Estimates, from a fitted model

# ML-estimated thermal conductivity [W/mK]; ML-estimated Debye temperature [kelvin]; ML-estimated bulk modulus K [GPa]
EuOBiS2 is 1.55 227 72
SnTe3In is 0.56 150 29.2
SrMnO2 is 3.49 414 104
Si3B0.2968N3.4132O0.22 is 22.7 848 174
YIr6F21 is 2.79 234 45.8
MgO6Ru3 is 9.1 492 214
Ag2As2PdO7 is 1.97 212 56
AgBiTe0.7Se1.3 is 0.433 165 52
EuOSbSe2 is 1.22 205 61
Ba6Si23 is 12.3 370 54
Li2ZrSeO6 is 3.56 585 119
SrAg2SnSe4 is 0.494 164 36.7
BaAl6Ge2S14 is 1.07 326 40.7
NaLaGe2O6 is 2.24 415 90
Na2ZrTeO6 is 3.73 577 138
TiSbRh is 14.3 332 139